These notes report only estimates from a machine-learned model of what the named methods would give, not calculations or measurements. Some random noise has been added.

Based on estimated r2SCAN, the relaxed film-substrate work of separation for ThO2(111) (fluorite structure) coated with Rh(001), with 6.5 atoms of C per square nanometre at the boundary (remark: not checked against measurements) is estimated at 0.4 J/m².
Here the dopant segregation energy (positive if the dopant prefers the semiconductor interior to every interface site) for the Sc_i defect sitting between the Y film and the Si(001) surface (remark: an idealized interface) is given by estimated r2SCAN as -2.1 eV.
Entry for B occupying one Si site at the interface between Ta5Si3 and SiGe(001) (remark: an idealized interface): estimated r2SCAN segregation energy = about -1.3 eV.
Entry for one Na atom in place of a host Si atom immediately neighbouring Ca occupying one Si site in silicon: estimated HSE06 association energy (energy released on pairing, with all species neutral) = 2.9 eV.
At the estimated HSE06 level, the defect binding energy (pair and separate parts all uncharged, positive means bound) for an added Au atom on top of the layer adjacent to the Sc adatom in monolayer WSe2 is 3.5 eV.
For a single Al interstitial added to the dopant-decorated vacancy Be2V in silicon, we find the estimated HSE06 attachment energy (one extra neutral interstitial joining a neutral cluster, positive if bound) to be 4.3 eV.
Entry for monolayer MoTe2 containing Bi substituting for Mo and an extra Ti atom on the monolayer as nearest neighbours: estimated HSE06 neutral-pair binding energy (positive when the pair is more stable than its separate neutral parts) = 2.1 eV.
For the total binding energy (neutral cluster relative to all its separate neutral parts, positive if bound) of a vacancy decorated with two C and one P on adjacent substitutional sites in germanium, estimated HSE06 yields 1.95 eV.
Estimated r2SCAN predicts the segregation energy per dopant atom for an interstitial Ag atom at the interface that Si(110) forms with HfRh3 (remark: an idealized interface) to be -3.4 eV.
For the pair binding energy for the 1NN complex of the W_i defect with a substitutional Au atom in C (Fd-3m) (remark: all defects neutral), the estimated HSE06 value is about 4.73 eV.
